ML estimates for known or invented materials

Crystal	Functional	Remark	per-atom formation energy [eV atom⁻¹]
amorphous Ge70Sn30 oxide	ML-r2SCAN+rVV10	a learned potential made the glass	-1.67
amorphous Se33Ge29S20Si18	ML-r2SCAN+rVV10	a learned potential made the glass	-0.28